Estimates from a network trained on simulations:

## VCu2Ni7SnAu (Pmm2)
ML-r2SCAN results
ħω_p (r²SCAN): 3.16 eV